Estimated by a model fitted to DFT

ML-predicted r2SCAN+rVV10 gives hexagonal MoS2(0001) grown on LiO(0001) an ideal work of separation (W_sep) of 0.48 J/m2. ML-predicted r2SCAN+rVV10 predicts that Ir(110) grown on Th3N4(01-15) (remark: this method failed a lab check: work of separation) has an ideal work of separation (W_sep) of 2.73 J/m2. ML-predicted r2SCAN+rVV10 predicts that Nb2C(100) grown on MoB2(10-14) has an ideal work of separation (W_sep) of 3.36 J/m2. ML-predicted r2SCAN+rVV10 gives ZrH2(101) grown on ThRh3(100) an ideal work of separation (W_sep) of 4.09 J/m2. ML-predicted r2SCAN+rVV10 predicts that ScNiBi(100) grown on Ge(100) has an ideal work of separation (W_sep) of 1.81 J/m2. ML-predicted r2SCAN+rVV10 predicts that Y3Ge4(001) grown on Sc3InN(111) has an ideal work of separation (W_sep) of 2.31 J/m2. ML-predicted r2SCAN+rVV10 predicts that BaGeO3(001) grown on BaSb2O6(11-20) has an ideal work of separation (W_sep) of 1.04 J/m2. ML-predicted r2SCAN+rVV10 predicts that Sb(0001) in contact with TiAl-terminated Ti3AlN(001) (antiperovskite type) (remark: this method has passed no lab check, and failed one on pairs that react) has a separation work of 1.64 J/m2. ML-predicted r2SCAN+rVV10 gives Fm-3m VH2(111) on I4/mcm Nb5Ge3(101) an ideal work of separation (W_sep) of 2.78 J/m2. ML-predicted r2SCAN+rVV10 gives Cu(100) grown on Cs2ZrCl6(111) (remark: this method failed a lab check: work of separation) an ideal work of separation (W_sep) of 0.32 J/m2. ML-predicted r2SCAN+rVV10 gives Ti3O(0001) grown on LaNi2(111) an ideal work of separation (W_sep) of 3.08 J/m2. ML-predicted r2SCAN+rVV10 predicts that Cu3Au(110) grown on NdAlO3(11-20) (remark: this method failed a lab check: work of separation) has an ideal work of separation (W_sep) of 1.33 J/m2. ML-predicted r2SCAN+rVV10 gives I-43d Y2C3(100) on Pm-3m YbHg(100) an ideal work of separation (W_sep) of 2.2 J/m2. ML-predicted r2SCAN+rVV10 gives V3B2(201) grown on ZrRh3(100) an ideal work of separation (W_sep) of 5.39 J/m2. ML-predicted r2SCAN+rVV10 gives Cmcm VB(010) on I4/mmm Nd2O2Te(103) (remark: this method failed a lab check: work of separation) an ideal work of separation (W_sep) of 1.97 J/m2. ML-predicted r2SCAN+rVV10 gives PrMg2(111) grown on Cr2AlC(0001) an ideal work of separation (W_sep) of 3.2 J/m2.